Machine-learning estimates, not calculations

Task: estimate the ML-r²SCAN+rVV10 result for R-3m KHoS2(10-14) on Fm-3m ThO2(110).
Answer: separation work 1.19 J/m2

Q: What does ML-r²SCAN+rVV10 give for P63/mmc Ti(0001) on C2/m NbSb2(20-1)?
A: The separation work is 3.11 J/m2.

Task: estimate the ML-r²SCAN+rVV10 result for cubic Cs₂PbCl₆ (100) covered by tetragonal TmOI (001).
Answer: separation work 0.15 J/m2

Q: What does ML-r²SCAN+rVV10 give for rhombohedral perovskite PrAlO₃ (01-12) covered by hexagonal ZrB₂ (11-20) (remark: this method failed a lab check: work of separation)?
A: The separation work is 2.13 J/m2.

Task: estimate the ML-r²SCAN+rVV10 result for D03-ordered Fe₃Al (110) covered by body-centered cubic Na (100).
Answer: separation work 1.06 J/m2

Q: What does ML-r²SCAN+rVV10 give for cubic BaMoO₃ (111) covered by face-centered cubic Au (111)?
A: The separation work is 2.71 J/m2.

Q: What does ML-r²SCAN+rVV10 give for P63/mmc MnAs(10-10) on Fm-3m CaS(100) (remark: this method failed a lab check: work of separation)?
A: The separation work is 0.46 J/m2.

Q: What does ML-r²SCAN+rVV10 give for tetragonal WSi₂ (001) covered by hexagonal YB₂ (10-10)?
A: The separation work is 4.37 J/m2.

Q: What does ML-r²SCAN+rVV10 give for cubic GeTe (110) covered by cubic Cs₂TeCl₆ (110)?
A: The separation work is 0.24 J/m2.

Q: What does ML-r²SCAN+rVV10 give for orthorhombic Sr₂In₂O₅ (100) covered by cubic Xe (100)?
A: The separation work is 0.2 J/m2.

Task: estimate the ML-r²SCAN+rVV10 result for fcc Cu (100) covered by β-Ta₂N (10-10).
Answer: separation work 3.62 J/m2

Q: What does ML-r²SCAN+rVV10 give for orthorhombic Sb₂S₃ (100) covered by hexagonal Sc₅Si₃ (10-10) (remark: this method failed a lab check: work of separation)?
A: The separation work is 2.72 J/m2.